# Neural-network predictions for materials that may not exist (not calculations)

Crystal & Symmetry & Case & Method & Remark & Result \\
\hline
amorphous 50.4Al2O3–37.6TiO2–12CaO (mol%) & - & - & ML-r²SCAN+rVV10 & a learned potential made the glass & density 3.35 g/cm³ \\
Ca2Se5 & C2/m & neutral Se vacancy, Se-rich & ML-r²SCAN+rVV10 & - & formation energy 0.30 eV \\